Estimates, from a fitted model

# ML-estimated enthalpy of formation [eV/at.]; ML-estimated bulk modulus [gigapascals]
Ba3Na2Cl8: -2.7 27.4
KS2BrO2F10: -1.7 11.4
Cs2MgS2O12H8: -1.6 23.8
Zn3Te4: -0.46 37.0
FeAg9As4: 0.03 83
YO2F: -3.2 112
MgCuIn2: -0.14 62
S2As2O: -0.51 14.9